ML estimates for possibly hypothetical materials:

Calculations on monoclinic Sn₂HfO₆ (space group C2/m, #12) (temperature: 300) with ML-r²SCAN yield a lattice contribution to the thermal conductivity at 300 K (directional average, single isotope per element, r2SCAN + BTE) of 22.6 W m-1 K-1.

Calculations on a (10-1)-oriented monoclinic C₂H₅K₂NO₅S₂ surface (space group P2₁/c, #14) with ML-r²SCAN yield an IP of 5.77 eV.